MgSO₄·H₂O (C2/c), Li_{Mg} center / ML-r2SCAN with HSE06 band edges (remark: further charges may be stable) / (0/-1) level relative to the valence band maximum 1.98 eV
film of Mo₃Ge on β-Ga₂O₃ (100) / ML-r2SCAN with HSE06 band edges (remark: this method failed a lab check) / barrier height Φ_Bn 0.45 eV